Machine-learning estimates for known or invented materials (not first-principles results):

Al4AsS3N in P21, no. 4
functional: ML-r²SCAN
C13: 37 GPa

Li2Ag4P2TeS7 in Pmmn, no. 59
functional: ML-r²SCAN
volume: 22.3 Å³/atom